Estimated by a model fitted to DFT

Crystal & Functional & Remark & Work of separation [J/m²] \\
\hline
Pt₃Sn(111) on a PbF₂(110) substrate & ML-estimated r2SCAN+rVV10 & this method failed a lab check: a work of adhesion's change between two substrates & 0.62 \\